Estimated by a model fitted to DFT

With surrogate r²SCAN+rVV10, we obtain for tetragonal ZrAl₃ (001) covered by cubic YbPd (110) a separation work of 2.74 J m⁻². Calculations on hexagonal AlN (112̄0) covered by monoclinic BiO₂ (100) with surrogate r²SCAN+rVV10 yield a separation work of 1.57 J m⁻². With surrogate r²SCAN+rVV10, we obtain for Pm-3m HfRu(100) on Fd-3m LaRh2(100) a separation work of 4.53 J m⁻². Calculations on trigonal MgCl₂ (0001) covered by orthorhombic Fe₃Al₂Si₄ (001) with surrogate r²SCAN+rVV10 (remark: this method failed a lab check: work of separation) yield a separation work of 0.36 J m⁻².